Surrogate-model predictions

surrogate HSE06 gives a W_Al substitution paired with a missing N atom in wurtzite AlN a defect-pair binding energy for W_Al(0) + v_N(+1) → W_Al–v_N(+1) of 1.78 eV. ML-estimated HSE06 predicts that the Br_N-Sn_B pair in h-BN (P63/mmc) (remark: shallow levels aren't counted) has a (+1/0) level measured from the valence band maximum of 4.33 eV. estimated HSE06 predicts that Be occupying one Hf site and a single N interstitial on neighbouring sites in monoclinic HfO2 (remark: shallow levels aren't counted) has a location of ε(+3/+1) above the valence band edge of 0.94 eV. ML-HSE06 gives the 1NN complex of Mg at a site normally held by In with Mn substituting for In in crystalline InGaZnO4, with Ga and Zn ordered in rows an energy released by the reaction Mg_In(-1) + Mn_In(+1) → Mg_In–Mn_In(0) of 0.44 eV. ML-HSE06 gives Cl on N's site next to interstitial Ga in wurtzite GaN a pair binding energy for a Fermi level at mid-gap of -1.88 eV. estimated HSE06 predicts that B on Al's site next to N on O's site in α-Al2O3 (R-3c) has a fixed-charge binding energy for B_Al(-2) + N_O(-1) → B_Al–N_O(-3) of -0.2 eV. surrogate r2SCAN predicts that the Ru_Ge-V_Ge pair carrying total charge 0 in germanium has a hopping barrier for long-range diffusion of 1.53 eV. estimated r2SCAN gives substitutional Mg on the C sublattice diffusing with a C vacancy, q = +2 in SiC (P63mc) (4H) a long-range migration barrier of 4.68 eV. surrogate HSE06 predicts that Al on Zn's site next to interstitial Na in wurtzite ZnO has a binding energy with the Fermi level at the conduction band's bottom of -0.55 eV. estimated r2SCAN predicts that interstitial Fe [+3] in tetragonal ZrO2 has a migration barrier of 2.21 eV. ML-HSE06 predicts that a complex of magnesium replacing a zirconium atom and sodium at a zirconium site in Hf0.5Zr0.5O2 in hafnia's polar orthorhombic form, with Hf and Zr in alternate (001) planes (remark: shallow levels aren't counted) has a thermodynamic 0/-1 level above the valence band of 0.94 eV. surrogate HSE06 gives an extra, interstitial C atom beside a F_O substitution in C-type Y2O3 an energy gain upon F_O(+1) + C_i(-1) → F_O–C_i(0) of 0.66 eV. ML-estimated HSE06 gives the complex formed by a scandium-for-silicon substitution and an interstitial vanadium atom in zircon-type ZrSiO4 a binding energy (energy cost of separating the pair) for Sc(Si)[-1] + vanadium(i)[-1] → (Sc(Si)–vanadium(i))[-2] of 0.17 eV. estimated HSE06 gives the Ga_Si-Y_Si complex in β-Si3N4 a neutral complex dissociation energy of 0.5 eV. ML-HSE06 predicts that a sulfur atom occupying an oxygen site beside carbon replacing an oxygen atom in rhombohedral LaAlO3 (remark: shallow levels aren't counted) has a location of ε(+8/+6) above the valence band edge of 0.59 eV. surrogate HSE06 predicts that a K_i interstitial beside the O vacancy in α-quartz SiO2 (remark: shallow levels aren't counted) has a thermodynamic 0/-1 level above the valence band of 6.39 eV. ML-r2SCAN gives mobile interstitial Co [0] in quartz-type GeO2 an activation energy for migration of 0.38 eV. surrogate HSE06 predicts that Li in place of one C atom next to a C atom at an interstitial site in diamond (remark: shallow levels aren't counted) has a thermodynamic charge transition level (-1/-2) from the valence band of 4.42 eV. ML-estimated HSE06 gives an extra F atom between lattice sites and Si on the W sublattice side by side in 2H-WSe2 (P63/mmc) an energy gain upon Si_W(0) + F_i(-1) → Si_W–F_i(-1) of 0.34 eV. estimated HSE06 gives a complex of Zn occupying one Ga site and Sr occupying one Ga site at nearest-neighbour separation in zinc-blende GaAs (F-43m) (remark: shallow levels aren't counted) a thermodynamic 0/-1 level above the valence band of 0.27 eV. ML-predicted r2SCAN predicts that S(i) with charge 0 in BeO (P63mc) (wurtzite) has a hopping barrier for long-range diffusion of 1.47 eV. ML-estimated HSE06 predicts that the nearest-neighbour pair of I substituting for O and Al substituting for Mg in MgO (Fm-3m) has a pair binding energy at total charge 0 of 1.28 eV. ML-estimated HSE06 gives Lu on Cu's site next to P on O's site in cuprite Cu2O an energy lowering upon pairing, Lu_Cu(+2) + P_O(-1) → Lu_Cu–P_O(+1) of 1.37 eV. ML-estimated HSE06 gives I on interstitial sites carrying total charge -1 in hafnon, HfSiO4 a hopping barrier for long-range diffusion of 0.32 eV.